Surrogate-model predictions

ML-r2SCAN+rVV10 gives Cmcm TiSi2(010) on Pbcn MgTe2O5(001) (remark: this method failed a lab check: work of separation) a work of separation of 1.94 J/m².